These calculated values have been blurred a little, so none is exact.

The entry for P_Ge on the film side of the a-Ti0.33(Si,Ge)0.67/Si0.5Ge0.5 interface (site 3, coordinated by 4 Ti and 2 Si, sample 3) records the approximate HSE06 (Ansatz, unrelaxed) electron barrier height shift as -0.1 eV.
Note on a beryllium atom occupying a boron lattice site paired with a beryllium atom occupying a boron lattice site in hexagonal BN: transition level ε(2-/-) measured from the VBM with approximate PBE0 is about 2.9 eV.
The Schottky barrier height for holes obtained with approximate r2SCAN+rVV10 with HSE06 band edges for monolayer ZrS2 on Ca2N (remark: this method failed a lab check: a barrier's change between two contacts, against spectra) is about 1.5 eV.
The approximate r2SCAN value of the E_bind for Mg_Si^{•} + Na_i^{•} → (Mg_Si-Na_i)^{••} (energy cost of separating the pair) for Mg on Si's site next to interstitial Na in alpha-quartz SiO2 (P3221) (remark: the host may rearrange around Mg_Si–Na_i(+2); the host may rearrange around Mg_Si(+1); a lower state of Mg_Si(+1) may be missing) is 0.45 eV.
We report the approximate r2SCAN minimum energy found with respect to the nearest pair for charge -1 and defect–defect distance 4.33 Å for N on O's site next to Y on Al's site in alpha-Al2O3 (R-3c) as -0.26 eV.
For S on N's site next to Sc on Al's site in wurtzite AlN (P63mc), the approximate HSE06 E_bind for neutral pair from neutral constituents (energy cost of separating the pair) is 0.5 eV.
For Er3Si5 on AlSb(001) (remark: this method failed a lab check: a barrier's change between two contacts on one III–V crystal; this method failed a lab check: a barrier's change between two nitrides or other such compounds on Si or Ge; 4f levels left out), the approximate r2SCAN with HSE06 band edges Schottky barrier height for holes is about 0.38 eV.
Note on an indium monovacancy paired with a magnesium atom occupying an indium lattice site in cubic In2O3 (remark: Mg_In–v_In(-4) may not be converged): E_bind for n-type limit, E_F = E_c (energy cost of separating the pair) with approximate HSE06 is -0.86 eV.
The approximate HSE06 prediction for the [0 0 1] migration barrier of La migration by the vacancy mechanism in GeO2 (P42/mnm, rutile, on Ge's site, paired with a vacancy of Ge, charge -5) is 2.53 eV.
Method: approximate r2SCAN+rVV10 with HSE06 band edges; property: valence band offset E_v(bottom layer) − E_v(top layer); structure: WSi2N4 on Bi2Se3 (remark: this method failed a lab check: barrier for holes); value: about -1.0 eV.
